Estimates from a network trained on simulations (not first-principles results)

Q: What does ML-r2SCAN meta-GGA give for La<sub>2</sub>Se<sub>5</sub>Zr [P2<sub>1</sub>/c]?
A: The CBM effective mass is 1.09 m_0.

Q: What does ML-r²SCAN+rVV10 give for BaMn2Se3 [Cmcm]?
A: The CBM effective mass is 0.76 m_0.